Machine-learning estimates, not calculations

Task: estimate the surrogate HSE06 result for the $\mathrm{Ge_{Y}}$-$\mathrm{Zn_{Y}}$ associate in C-type yttrium oxide.
Answer: complex binding energy (positive = bound) for n-type limit, E$_{F}$ = E$_{c}$ -0.91 eV

Q: What does estimated HSE06 give for the $\mathrm{Cd_{Si}}$-$\mathrm{Te_{O}}$ associate in low quartz (silica)?
A: The complex binding energy (positive = bound) for n-type limit, E$_{F}$ = E$_{c}$ is 0.6 eV.

Q: What does ML-estimated HSE06 give for the $\mathrm{In_{Cu}}$-$\mathrm{F_{i}}$ associate in cuprite cuprous oxide?
A: The complex binding energy (positive = bound) for $\mathrm{In_{Cu}}$ (q = 0) + $\mathrm{F_{i}}$ (q = -1) → ($\mathrm{In_{Cu}}$-$\mathrm{F_{i}}$) (q = -1) is 0.28 eV.

Q: What does ML-predicted HSE06 give for the $\mathrm{Be_{Ga}}$-$\mathrm{P_{As}}$ associate in gallium arsenide?
A: The complex binding energy (positive = bound) for $\mathrm{Be_{Ga}}$ (q = -1) + $\mathrm{P_{As}}$ (q = 0) → ($\mathrm{Be_{Ga}}$-$\mathrm{P_{As}}$) (q = -1) is -0.01 eV.

Task: estimate the ML-predicted HSE06 result for Cl on S's site next to interstitial Be in 2H-MoS2 in P63/mmc.
Answer: complex binding energy (positive = bound) for $\mathrm{Cl_{S}}$ (q = 0) + $\mathrm{Be_{i}}$ (q = 0) → ($\mathrm{Cl_{S}}$-$\mathrm{Be_{i}}$) (q = 0) 0.43 eV

Q: What does estimated HSE06 give for the $\mathrm{Hf_{Al}}$-$\mathrm{Mn_{Al}}$ associate in aluminum nitride?
A: The complex binding energy (positive = bound) for p-type limit, E$_{F}$ = E$_{v}$ is -1.06 eV.

Task: estimate the ML-HSE06 result for the $\mathrm{Be_{Ge}}$-$\mathrm{N_{O}}$ associate in α-quartz germanium dioxide in P3$_{1}$21, trigonal.
Answer: complex binding energy (positive = bound) for $\mathrm{Be_{Ge}}$ (q = 0) + $\mathrm{N_{O}}$ (q = 0) → ($\mathrm{Be_{Ge}}$-$\mathrm{N_{O}}$) (q = 0) 2.25 eV

Q: What does ML-predicted HSE06 give for Se-site Si neighboring Zn-site K in zinc(II) selenide (ZnSe)?
A: The complex binding energy (positive = bound) for $\mathrm{K_{Zn}}$ (q = -1) + $\mathrm{Si_{Se}}$ (q = +2) → ($\mathrm{K_{Zn}}$-$\mathrm{Si_{Se}}$) (q = +1) is 1.72 eV.

Q: What does surrogate HSE06 give for the $\mathrm{Be_{Hf}}$-$\mathrm{Ta_{Hf}}$ associate in monoclinic hafnium oxide?
A: The complex binding energy (positive = bound) for $\mathrm{Be_{Hf}}$ (q = -2) + $\mathrm{Ta_{Hf}}$ (q = +1) → ($\mathrm{Be_{Hf}}$-$\mathrm{Ta_{Hf}}$) (q = -1) is 0.74 eV.

Task: estimate the estimated HSE06 result for the $\mathrm{P_{O}}$-$\mathrm{Sb_{In}}$ associate in cubic indium oxide.
Answer: complex binding energy (positive = bound) for neutral defects 1.94 eV

Task: estimate the ML-HSE06 result for the $\mathrm{P_{Si}}$-$\mathrm{Na_{i}}$ associate in silicon.
Answer: complex binding energy (positive = bound) for $\mathrm{P_{Si}}$ (q = +1) + $\mathrm{Na_{i}}$ (q = +1) → ($\mathrm{P_{Si}}$-$\mathrm{Na_{i}}$) (q = +2) -0.54 eV

Q: What does ML-estimated HSE06 give for the $\mathrm{B_{Al}}$-$\mathrm{P_{Al}}$ associate in corundum (alumina)?
A: The complex binding energy (positive = bound) for $\mathrm{B_{Al}}$ (q = 0) + $\mathrm{P_{Al}}$ (q = 0) → ($\mathrm{B_{Al}}$-$\mathrm{P_{Al}}$) (q = 0) is 1.06 eV.